Estimates for ideal, clean interfaces

ML-predicted r²SCAN+rVV10 run on TeO₂(110) [P4₁2₁2]/SrCN₂(112̄0) [R3̄m] interface finished: work of separation = 0.97 J/m²
ML-predicted r²SCAN+rVV10 run on LaPd₃(111) [Pm3̄m]/Cu₂MgSiS₄(110) [Pmn2₁] interface (remark: this method failed a lab check: work of separation) finished: work of separation = 1.26 J/m²
ML-predicted r²SCAN+rVV10 run on Fd-3m HfW2(111) on P63/mmc Hf(0001) finished: work of separation = 6.23 J/m²
ML-predicted r²SCAN+rVV10 run on Pnma Cr3C(011) on Pm-3m LaAlO3(110) (remark: this method failed a lab check: work of separation) finished: work of separation = 2.6 J/m²
ML-predicted r²SCAN+rVV10 run on Ta₅N₆(0001) [P6₃/mcm]/RbCl(110) [Fm3̄m] interface (remark: this method failed a lab check: work of separation) finished: work of separation = 0.87 J/m²
ML-predicted r²SCAN+rVV10 run on AlInAs₂(112) [P4̄m2] [zincblende (110)]/CsPbF₃(110) [Pm3̄m] interface finished: work of separation = 0.68 J/m²
ML-predicted r²SCAN+rVV10 run on Y(0001) in contact with scheelite-structured LiYF₄(112) (remark: this method failed a lab check: a work of adhesion's change between two substrates) finished: work of separation = 0.88 J/m²
ML-predicted r²SCAN+rVV10 run on HfN(100) [Fm3̄m]/WN(101̄2) [P6̄m2] interface finished: work of separation = 2.99 J/m²